Estimates, from a fitted model

For each compound: ML-estimated enthalpy of formation from the elements [eV/atom]; ML-estimated Debye temperature θ_D [kelvins]; ML-estimated volume per atom [Å³]; ML-estimated bulk modulus [gigapascals]; ML-estimated thermal conductivity κ [W/mK]
Li5C2N3 -0.61 524 10.79 38.5 5.6
Ho2Si2.95Ni0.7125Ir0.2375 -0.88 391 18.17 111 11
SmCo2B2 -0.53 490 12.31 132 35
Rb2PdSe2 -1.01 177 29.4 31.1 1.3
Cs2LiYI6 -1.71 120 42.4 13.3 0.44
Sc6MnSi13 -0.58 604 15.91 111 17
La2C2O7 -2.81 401 12.77 90 2.1
IrN 0.20 392 10.66 335 80
EuBr2 -2.38 162 31.8 28.8 1.0
Er0.98Tb0.02Ga2 -0.67 301 20.4 78 19
EuAu -0.84 149 27.5 47.6 15
Zr0.42Cu0.58O2 -1.88 490 10.89 155 5.3
RhSn3 -0.36 257 21.5 102 11
RbBrAg2F2 -1.49 158 21.3 32.0 0.32
SmAl0.94Zn2.06 -0.47 320 19.57 74 21
Ca6TiO8 -3.33 615 13.53 114 3.9